Estimates, from a fitted model

# ML-estimated Debye temperature [K]; ML-estimated CTE [10⁻⁶/K]; ML-estimated volume per atom [Å³]; ML-estimated fusion temperature [kelvins]
PrSc2Ge2 is 338 12.1 22 2005
I4/mmm LaBaNiI4 is 133 23.8 37 1002
Na0.7Li0.3 is 186 58.6 34 372
NaAl0.98Ga0.02Ge is 277 23.7 22 999
Cd2Si is 273 16.2 22 854
GdBa0.61Sr0.39NiO4 is 380 11.9 13.2 1815
CeSi3P is 399 10.1 19.2 1523
ZrAsSe is 346 10.8 20 1751
BaAl6 is 401 16.7 22 1224
Hf2ZrAlPd3As4 is 268 10.4 17.2 1645
MnRuBi3 is 117 14.8 25 853
Ta3Ni is 295 6.9 16.2 2194
Pbam Ho5Sn4Pt2 is 245 12.2 24 1849
Mn0.38Pb0.344P0.086Bi2.19Fe4 is 207 16.3 17.5 1083
HfIr2 is 290 7.2 16.3 2835
SrAgGa is 209 18.8 25 997
LiCa6Ru6O24 is 381 11.8 12.7 1326
Ru7Au3 is 355 8.5 14.7 1776
TiB0.788As1.182 is 485 9.2 14.1 1891
Ibam Eu2Ge5Pt3 is 237 12.8 19.3 1413
CaMn2 is 328 17.5 19.8 1289
K4PdCl6 is 198 37.9 28 732
Hf2Ge5Ru12C12 is 447 7.4 11.8 1823
P2Pd2S is 273 11.8 16.4 1158